# Estimates from a network trained on simulations for real and hypothetical materials (not first-principles results)

amorphous As44Mg33Al23 oxide
functional: an ML model of a learned potential
density: 3.38 g/cm³

amorphous Ge0.21Sb0.06Te0.73
functional: ML-r²SCAN+rVV10
remark: a learned potential made the glass
Young's modulus: 20.3 GPa